# A fitted model's guesses

Os(0001)/CaMoO4(112) | ML-r2SCAN+rVV10 (remark: this method failed a lab check) | ideal work of separation: 1.0 J/m²
W(110)/TiSi(001) | ML-r2SCAN+rVV10 (remark: this method failed a lab check) | ideal work of separation: 4.3 J/m²
Zn(0001)/Pd2Si(0001) | ML-r2SCAN+rVV10 (remark: this method failed a lab check) | ideal work of separation: 2.1 J/m²
Cu(001)/Zr-ended SrZrO3(101) | ML-r2SCAN+rVV10 (remark: this method failed a lab check) | ideal work of separation: 1.3 J/m²
W(110)/YB6(111) | ML-r2SCAN+rVV10 (remark: this method failed a lab check) | ideal work of separation: 3.5 J/m²
Pt3Sn(111)/La2O3(0001) | ML-r2SCAN+rVV10 (remark: this method failed a lab check) | ideal work of separation: 1.1 J/m²
Sb(0001)/O-ended PtCoO2(0001) | ML-r2SCAN+rVV10 (remark: this method failed a lab check) | ideal work of separation: 1.6 J/m²
CuAu(101)/WSi2(001) | ML-r2SCAN+rVV10 (remark: this method failed a lab check) | ideal work of separation: 2.8 J/m²
La(111) on WO2(111) (tugarinovite structure) | ML-r2SCAN+rVV10 (remark: this method failed a lab check) | ideal work of separation: 2.6 J/m²
V(110)/Bi2O3(−101) | ML-r2SCAN+rVV10 (remark: this method failed a lab check) | ideal work of separation: 3.7 J/m²
In(101)/SnO(001) | ML-r2SCAN+rVV10 (remark: this method failed a lab check) | ideal work of separation: 0.4 J/m²
Ag(111) on MgSiN2(100) (β-NaFeO2 structure) | ML-r2SCAN+rVV10 (remark: this method failed a lab check) | ideal work of separation: 1.3 J/m²